Within ML-r²SCAN+rVV10, RbBa4GdAl2Sb2Te12 in P21/m is found to have a hole mass of 0.95 m_e.

Within ML-DFT-HSE06, the (100) facet of CsCeAgS3 (cesium cerium silver sulfide) in Cmcm (from the bulk band edges) is found to have an ionization energy of 4.97 eV.

Within ML-r²SCAN+rVV10, Ca2Sc2O5 (calcium scandium oxide) in Pbam is found to have a shear modulus of 66 GPa.

A Gd dopant on a Zn site in Zn8TeSe7 in F-43m was studied in ML-DFT-HSE06 (remark: further charges may be stable; 4f levels left out), where its transition level above valence band (+1/0) equals 2.13 eV.

Within an ML model of a dielectric-dependent hybrid + spin-orbit coupling, a SrHf0.75Ti0.25O3/PbHfO3 heterostructure, coherently strained to (001)-oriented BaSnO3 (remark: this method failed a lab check) is found to have a hole barrier from the first layer into the second of -0.96 eV.

Within ML-r²SCAN+U, SrTlCo2F8 (strontium thallium cobalt fluoride) in Cmmm is found to have a mean electron effective mass of 3.5 m_e.

Within ML-r²SCAN+U, Ni and Pt on each other's sites in NiPtF6 in R-3 (charge: 0) is found to have an energy to exchange two nearby atoms of 2.74 eV.

Within ML-r²SCAN with HSE06's shift, melt-quenched amorphous La0.72Si0.2Hf0.08O0.8N0.56 (remark: a learned potential made the glass; this method failed a lab check) is found to have an estimated Tauc gap of 3.26 eV.

Within ML-DFT-r2SCAN, Zr4Ta2Si12Pd3Pt9 in P-1 is found to have a shear modulus of 77 GPa.

Interstitial H in RbSbH2Cl8 in P-1 was studied in ML-r²SCAN+rVV10 with HSE06 band edges (remark: further charges may be stable), where its transition level above valence band (0/-1) equals 2.59 eV.

intermetallic Ti4FeRh in P4/mmm was studied in ML-DFT-r2SCAN, where its formation energy equals -0.36 eV/atom.

Within ML-DFT-r2SCAN, Tc in hcp Co at 900 K is found to have a free energy of segregation to grain boundaries of -0.22 eV.